Estimated by a model fitted to DFT

cubic CoGa(110) deposited on tetragonal ZrAl3(001) was studied in ML-estimated r2SCAN+rVV10, where its separation work equals 3.2 J/m2.
Within ML-estimated r2SCAN+rVV10, Pd(111) bonded to CoSi2(111) (remark: this method has passed no lab check, and failed one on pairs that react) is found to have an ideal work of separation (W_sep) of 4.28 J/m2.
Within ML-estimated r2SCAN+rVV10, Sr(001) bonded to ZnO(10−10) (remark: this method failed a lab check: a work of adhesion's change between two substrates) is found to have an ideal work of separation (W_sep) of 1.42 J/m2.
Within ML-estimated r2SCAN+rVV10, trigonal HfTe2(0001) deposited on CsCl-type YbPd(111) is found to have a separation work of 1.43 J/m2.
Pd(111) bonded to BaO(110) was studied in ML-estimated r2SCAN+rVV10 (remark: this method failed a lab check: a work of adhesion's change between two substrates), where its ideal work of separation (W_sep) equals 1.4 J/m2.
Pnma NiSi(001) on P4/nmm Ba2OTe(001) was studied in ML-estimated r2SCAN+rVV10 (remark: this method failed a lab check: work of separation), where its separation work equals 0.89 J/m2.
monoclinic ZnWO4(110) deposited on tetragonal Ba2ZnN2(110) was studied in ML-estimated r2SCAN+rVV10, where its separation work equals 1.71 J/m2.
orthorhombic Ru2Si(010) deposited on TaN(11-20) (P-62m) was studied in ML-estimated r2SCAN+rVV10, where its separation work equals 2.99 J/m2.
Within ML-estimated r2SCAN+rVV10, orthorhombic BaPbO3(001) deposited on cubic Rb2Te(110) is found to have a separation work of 1.09 J/m2.
C15 ScNi2(100) deposited on 1T-PdTe2(0001) was studied in ML-estimated r2SCAN+rVV10, where its separation work equals 2.69 J/m2.
Within ML-estimated r2SCAN+rVV10, AlB2-type YSi2(10-10) deposited on tetragonal SrS2(001) (remark: this method failed a lab check: work of separation) is found to have a separation work of 1.42 J/m2.
marcasite-type NiSb2(010) deposited on orthorhombic CaNb2O4(010) was studied in ML-estimated r2SCAN+rVV10 (remark: this method failed a lab check: work of separation), where its separation work equals 1.29 J/m2.
Within ML-estimated r2SCAN+rVV10, cubic SrF2(111) deposited on cubic ZnSe(111)B is found to have a separation work of 0.54 J/m2.
Within ML-estimated r2SCAN+rVV10, P-62m Pt2Ge(10-10) on Fm-3m Pt(100) is found to have a separation work of 3.92 J/m2.
orthorhombic Sr3As4(110) deposited on tetragonal Ga2Te5(121) was studied in ML-estimated r2SCAN+rVV10, where its separation work equals 0.7 J/m2.
Within ML-estimated r2SCAN+rVV10, R-3m PtCoO2(0001) on P3221 SiO2(10-10) (remark: this method failed a lab check: work of separation) is found to have a separation work of 3.88 J/m2.
Ir(111) bonded to ZrSi(210) was studied in ML-estimated r2SCAN+rVV10 (remark: this method has passed no lab check, and failed one on pairs that react), where its ideal work of separation (W_sep) equals 4.27 J/m2.
Pnnm CuSe2(010) on Fd-3m Ca2Nb2O7(110) was studied in ML-estimated r2SCAN+rVV10 (remark: this method failed a lab check: work of separation), where its separation work equals 0.41 J/m2.
body-centered tetragonal In(101) deposited on antifluorite K2Te(110) was studied in ML-estimated r2SCAN+rVV10 (remark: this method failed a lab check: work of separation), where its separation work equals 0.46 J/m2.
Within ML-estimated r2SCAN+rVV10, Immm CsS(011) on P-62m CaP(10-10) is found to have a separation work of 0.53 J/m2.
fcc Al(111) deposited on tetragonal Sr4As2O(001) was studied in ML-estimated r2SCAN+rVV10 (remark: this method failed a lab check: work of separation), where its separation work equals 1.03 J/m2.
monoclinic Ta2O5(100) deposited on α-SnWO4(010) was studied in ML-estimated r2SCAN+rVV10, where its separation work equals 0.78 J/m2.
cubic ThN(100) deposited on hexagonal YCu5(10-10) was studied in ML-estimated r2SCAN+rVV10, where its separation work equals 2.19 J/m2.
orthorhombic PtGe(011) deposited on tetragonal AgInSe2(101) was studied in ML-estimated r2SCAN+rVV10 (remark: this method failed a lab check: work of separation), where its separation work equals 0.97 J/m2.
fcc Pt(110) deposited on orthorhombic Mg2SiO4(010) was studied in ML-estimated r2SCAN+rVV10 (remark: this method failed a lab check: work of separation), where its separation work equals 1.52 J/m2.
Within ML-estimated r2SCAN+rVV10, cubic CoSi(111) deposited on C15 YRh2(111) is found to have a separation work of 3.91 J/m2.
B2 VTc(110) deposited on tetragonal Ba3SiO5(112) was studied in ML-estimated r2SCAN+rVV10 (remark: this method failed a lab check: work of separation), where its separation work equals 0.5 J/m2.
Within ML-estimated r2SCAN+rVV10, Fm-3m KBr(110) on I4/mmm OsAl2(001) is found to have a separation work of 0.41 J/m2.
cubic NiAl(110) deposited on cubic BaO(100) was studied in ML-estimated r2SCAN+rVV10 (remark: this method failed a lab check: work of separation), where its separation work equals 0.98 J/m2.
Au(111) bonded to ZnWO4(010) was studied in ML-estimated r2SCAN+rVV10 (remark: this method failed a lab check: a work of adhesion's change between two substrates), where its ideal work of separation (W_sep) equals 0.54 J/m2.
Within ML-estimated r2SCAN+rVV10, cubic LuPd(110) deposited on cubic GaP(110) (remark: this method failed a lab check: work of separation) is found to have a separation work of 1.95 J/m2.
Within ML-estimated r2SCAN+rVV10, trigonal SnSe2(0001) deposited on monoclinic Sc2Si2O7(110) is found to have a separation work of 0.32 J/m2.